Properties predicted by machine learning for real and hypothetical materials (not calculations):

According to ML-r2SCAN+rVV10 with HSE06 band edges, N on Te's site in Zn8HgTe8Se in C2 (remark: further charges may be stable) has an acceptor level (0/-1) above Ev of 0.05 eV.

According to ML-DFT-HSE06, Au on Sr's site in Sr2Bi2O2Se3 in C2/m (remark: further charges may be stable) has an acceptor level (0/-1) above Ev of 0.21 eV.

According to ML-r2SCAN with HSE06 band edges, a Si-on-vanadium substitution in orthorhombic tantalum vanadium nitride Ta2VN5 in Pnma, no. 62 (remark: further charges may be stable) has an acceptor level (0/-1) above Ev of 0.24 eV.

At the ML-r2SCAN+rVV10 with HSE06 band edges level, Co on Mg's site in MgZnTe2 in P-4m2 (remark: further charges may be stable) shows an acceptor level (0/-1) above Ev of 1.91 eV.

At the ML-DFT-HSE06 level, an O vacancy in trigonal CoSb2O6 in P-31m, no. 162 (remark: further charges may be stable) shows an acceptor level (0/-1) above Ev of 3.34 eV.

At the ML-DFT-HSE06 level, a Ge antisite on the S site in triclinic BaGe4S6 in P-1, no. 2 (remark: further charges may be stable) shows an acceptor level (0/-1) above Ev of 1.31 eV.

At the ML-r2SCAN+rVV10 with HSE06 band edges level, a N-on-S substitution in orthorhombic HgCd2Te2S in Cmc2_1, no. 36 (remark: further charges may be stable) shows an acceptor level (0/-1) above Ev of 0.02 eV.

At the ML-DFT-HSE06 level, a Ba antisite on the Te site in cubic magnesium barium telluride Mg3BaTe4 in P-43m, no. 215 (remark: further charges may be stable) shows an acceptor level (0/-1) above Ev of 2.72 eV.

At the ML-DFT-HSE06 level, a Cr-on-Ag substitution in tetragonal Ag2AlBS4 in I-4, no. 82 (remark: further charges may be stable) shows an acceptor level (0/-1) above Ev of 2.76 eV.

At the ML-DFT-HSE06 level, Na on Cd's site in BeCdSn2As4 in I-4 (remark: further charges may be stable) shows an acceptor level (0/-1) above Ev of 0.00 eV.

According to ML-r2SCAN+rVV10 with HSE06 band edges, Li on Cd's site in Cd3ZnSe4 in P-43m (remark: further charges may be stable) has an acceptor level (0/-1) above Ev of 0.12 eV.

At the ML-r2SCAN with HSE06 band edges level, the H interstitial in orthorhombic Rb2Pt(CN)4 in Imma, no. 74 (remark: further charges may be stable) shows an acceptor level (0/-1) above Ev of 2.95 eV.

At the ML-DFT-HSE06 level, an O-on-F substitution in orthorhombic cesium scandium fluoride CsScF4 in Pmmn, no. 59 (remark: further charges may be stable) shows an acceptor level (0/-1) above Ev of 3.87 eV.

At the ML-DD-RSH-CAM level, a Mg-on-Gd substitution in monoclinic Gd3Ti2CuS2O7 in P2_1, no. 4 (remark: further charges may be stable) shows an acceptor level (0/-1) above Ev of 0.53 eV.

According to ML-r2SCAN with HSE06 band edges, P vacancy in BaCa2Tl2P4 in C2/c (remark: further charges may be stable) has an acceptor level (0/-1) above Ev of 0.66 eV.

At the ML-r2SCAN with HSE06 band edges level, a Li-on-Bi substitution in orthorhombic silver bismuth fluoride Ag2BiF5 in Pnma, no. 62 (remark: further charges may be stable) shows an acceptor level (0/-1) above Ev of 1.18 eV.